{"formula": "Ca5ZnO6", "sg": "C2/m", "xc": "ML-r²SCAN shifted to the HSE06 gap", "direct absorption onset at α = 10 μm⁻¹ [eV]": 5.79}